Crystal, Space group, System, Method, Remark, Result
Bi2 Cs2 Li13 Lu3 P6, #2, Fe interstitial (Fe_i), "an ML model of the study of a defect (r2SCAN, against HSE06's band edges)", further charges may be stable, defect formation energy at mid-gap under the most favorable growth conditions 2.01 eV
Ag2 Ba3 O17 P4 Sn1 Sr4, #4, -, ML-r2SCAN+rVV10, -, shear modulus G 31.1 GPa
Ag1 Cl4 Li1 Mg1(130) surface, #74, -, ML-DFT (r2SCAN), -, γ_surf 0.28 J/m^2
"ZrO2 with a largely disordered PdNi overlayer, with 7 O/nm² at the interface", -, -, ML-DFT (r2SCAN), a learned potential made the glass, work of separation with slabs frozen at the interface geometry 2.38 J/m^2
amorphous SiZrO4 on monolayer MoS2, -, -, ML-r2SCAN with hybrid band edges, a learned potential made the glass; this method failed a lab check, conduction band lineup (SiZrO4 measured from MoS2) 2.22 eV
Ga1 S9 Sb1 Y4(113) surface, #41, -, ML-DFT (r2SCAN), -, E_vac − E_VBM 5.77 eV
film of cubic Y2O3(110) on cubic Cs2PbCl6(111), -, -, ML-r2SCAN+rVV10 with HSE06 band edges, -, valence band lineup (Y2O3 measured from Cs2PbCl6) 1.19 eV
As1 K1 Li1 Na1(10-10) surface, #186, -, ML-r2SCAN+rVV10, -, E_vac − E_VBM 2.36 eV
CdInSbO, I212121, -, ML-DFT (r2SCAN), -, bulk elastic modulus 58 GPa
Al2 Mg1 S2 Se1 Te1, #160, -, ML-r2SCAN+rVV10, -, shear modulus G 20.0 GPa
ScTiCu4, F-43m, (331) surface, ML-DFT (r2SCAN), -, γ_surf 1.81 J/m^2
Fm-3m MgO(100) on Fm-3m LiF(100), -, -, ML-r2SCAN+rVV10 with HSE06 band edges, -, valence band lineup (MgO measured from LiF) 3.31 eV